compound  space group  case  method  remark  result
Zn₃Te₂S  #9  substitutional lithium on the zinc site, Δμ at the growth limit of lowest defect ΔHf  ML-r2SCAN+rVV10 with HSE06 band edges  further charges may be stable  formation energy with Fermi level in mid gap -0.14 eV
CsPbBSe₃  #198  -  ML-DD-RSH-CAM with spin-orbit coupling  -  predicted band gap 3.20 eV
CsFeMoO₅  #152  oxygen vacancy, Δμ at the growth limit of lowest defect ΔHf  ML-r2SCAN with HSE06 band edges  further charges may be stable  formation energy with Fermi level in mid gap 0.82 eV
NaNbO₃/SrZrO₃ interface, (001) orientation, at the in-plane lattice constant of PbZrO₃  -  -  an ML model of a dielectric-dependent hybrid + SOC  this method failed a lab check  electron barrier from the first layer into the second 2.22 eV
AgMg₂AlS₄  #5  -  ML-r2SCAN+rVV10  -  hole mass 2.28 m_e
TiFe₄₀Sc₇(001)  #8  -  ML-RPBE  -  adsorption energy of OH by RPBE -1.51 eV
K₀.₅Na₀.₅Nb₀.₅Sb₀.₅O₃/YScO₃ interface, (001) orientation, at the in-plane lattice constant of La₀.₅Bi₀.₅Ga₀.₇₅Sc₀.₂₅O₃  -  -  an ML model of a dielectric-dependent hybrid + SOC  this method failed a lab check  electron barrier from the first layer into the second 2.31 eV
amorphous As₇Sb₅₉Te₃₄  -  -  ML-r²SCAN  a learned potential made the glass  static dielectric constant 41.8
film of TiRu(110) on Ag₃Sn(001)  -  -  ML-r2SCAN+rVV10  this method failed a lab check  work of separation 2.85 J/m²
HfSc₈TiSe₂S₂(100)  #63  -  ML-r²SCAN  -  work function 3.25 eV
ZrNiAuIn  #216  -  ML-r²SCAN  -  predicted band gap 0.00 eV
LaSF(001)/AlSb(110) heterointerface  -  -  ML-r2SCAN+rVV10 with HSE06 band edges  -  valence offset (film less substrate) -2.36 eV
Ce(111) deposited on NbC(110)  -  -  ML-r2SCAN+rVV10  this method failed a lab check  work of separation 4.26 J/m²
film of La₁₀Si₈O₃(10-10) on CaS(100)  -  -  ML-r2SCAN+rVV10 with HSE06 band edges  this method failed a lab check  electron barrier 0.59 eV
HfTi9Bi5  P31m  -  ML-r²SCAN  -  bulk modulus 98 GPa
Rb₂CeCl₆(01-11)  #164  from the bulk band edges  ML-HSE06  -  ionization potential 8.41 eV